orthorhombic Ca2NdMn2Ni4O11 (Pccm) by ML-DFT-r2SCAN → Young's modulus 222 GPa
YHfPt4Si2 (Amm2) by ML-DFT-r2SCAN → interband ε2 (0.75 eV) 14.1
monoclinic AcAlSe3 (P2_1/m) by ML-r²SCAN+rVV10 → transverse sound speed 1.92 km/s
orthorhombic SrAu2SnS4 (I222) by ML-r²SCAN+rVV10 and r²SCAN → highest polar longitudinal frequency 355 cm-1
trigonal Hf15Ta7Hg2C12 (P-3m1) by ML-DFT-r2SCAN → vibrational free energy (200 K) 36.1 meV/atom
rhombohedral BaCaSeS (R3m) by ML-DFT-HSE06 → birefringence 0.010
orthorhombic Ti10ZnSi3BiSb9 (Cmmm) by ML-DFT-r2SCAN → plasmonic quality −ε1/ε2 at 633 nm 0.00
orthorhombic Ag5Ir3 (Cmmm) by ML-DFT-r2SCAN → sunlight absorbed by an opaque piece 28.9 %
orthorhombic HfRh2Cu (Pmmn) by ML-DFT-r2SCAN → width of hyperbolic range 0.000 eV
Zn2CrO5 (Cmcm) by ML-DFT-HSE06 → lead of parallel spins over the best other order -5 meV per magnetic atom
trigonal Cs8BaNaSbSe5S2 (P3m1) by ML-DFT-HSE06 → estimated least direct gap 2.35 eV
cubic YScFePt (F-43m) by ML-DFT-r2SCAN → reflectance (633 nm) 53.7 %